# Machine-learning estimates for known or invented materials

When YTaPt6 (P4/mmm) is calculated with ML-DFT-r2SCAN, the ωp is 2.06 eV.

When Y4CuSe2Zr (P2/m, monoclinic) is calculated with ML-DFT-r2SCAN, the ωp is 2.40 eV.

We ran ML-DFT-r2SCAN on YNi6Si4 (P-6m2, hexagonal) and found that its ωp is 3.39 eV.

When SrLa2SnN (P4/mmm, tetragonal) is calculated with ML-DFT-r2SCAN, the ωp is 3.20 eV.

When Na3Cu12Te8Se4 (P2/m) is calculated with ML-DFT-r2SCAN, the ωp is 2.23 eV.

We ran ML-DFT-r2SCAN on HfCo12Ge3Pt8 (Cm, monoclinic) and found that its ωp is 3.25 eV.

When Mn3Co3Si2 (R3m, rhombohedral) is calculated with ML-DFT-r2SCAN, the ωp is 2.52 eV.

When LaNiZn4O8 (R3m, rhombohedral) is calculated with ML-DFT-r2SCAN, the ωp is 1.05 eV.

We ran ML-DFT-r2SCAN on Mn2Ni3Si3 (Pnma, orthorhombic) and found that its ωp is 2.15 eV.

When MgRh3Fe8 (R3m) is calculated with ML-DFT-r2SCAN, the ωp is 3.99 eV.

We ran ML-DFT-r2SCAN on SrNiAl4Si2 (R-3m, rhombohedral) and found that its ωp is 3.68 eV.

When CoW3Ge2 (P4/mmm, tetragonal) is calculated with ML-DFT-r2SCAN, the ωp is 4.03 eV.

When ScPd3Sn2 (Cmmm, orthorhombic) is calculated with ML-DFT-r2SCAN, the ωp is 4.34 eV.

When V6CuAl (P63/mmc) is calculated with ML-DFT-r2SCAN, the ωp is 2.15 eV.

We ran ML-DFT-r2SCAN on LaRhCuAg2 (P4/nmm, tetragonal) and found that its ωp is 3.92 eV.

When V5Ni6Ga (Immm, orthorhombic) is calculated with ML-DFT-r2SCAN, the ωp is 2.54 eV.

When BaTiN3 (P21/m, monoclinic) is calculated with ML-DFT-r2SCAN, the ωp is 1.86 eV.

We ran ML-DFT-r2SCAN on Pd4P5Au (P4/mmm) and found that its ωp is 5.14 eV.

When TaMo (Cmmm, orthorhombic) is calculated with ML-r²SCAN, from the Fermi surface, the mean intraband plasma frequency is 7.68 eV.

When La2ZnAl3 (Cm, monoclinic) is calculated with ML-DFT-r2SCAN, the ωp is 2.69 eV.

When Li6Ac2Nd4Si9 (Cmcm) is calculated with ML-DFT-r2SCAN, the ωp is 1.50 eV.

We ran ML-r²SCAN, from the Fermi surface on Be3Ge10Au6S8 (R-3m, rhombohedral) and found that its mean intraband plasma frequency is 1.62 eV.

When La2Cu2In (P4/mbm, tetragonal) is calculated with ML-DFT-r2SCAN, the ωp is 3.43 eV.

We ran ML-DFT-r2SCAN on Hf8Fe28Cu4B7N (P6/mmm, hexagonal) and found that its ωp is 2.42 eV.